## Ti3Ni2Ir3Rh [Pmmm]
ML-r2SCAN meta-GGA results
B_0: 252 GPa

## Li2YAgC2O8 [P21]
ML-HSE06 hybrid DFT results
predicted bandgap: 2.23 eV